Values estimated by a neural network for real and hypothetical materials (not simulated directly)

When Ra2NiN2 (space group Ibam) is calculated with ML-r2SCAN meta-GGA, the r2SCAN gap without SOC is 0.44 eV.
When Ca2OS (space group Pnma) is calculated with ML-r2SCAN meta-GGA, the r2SCAN gap without SOC is 3.30 eV.
We ran ML-r2SCAN meta-GGA on Ag3PO2Se2 (space group Pbca) and found that its r2SCAN gap without SOC is 1.15 eV.
When K2Pu(NO3)6 (space group P21/c) is calculated with ML-r2SCAN meta-GGA, the r2SCAN gap without SOC is 1.75 eV.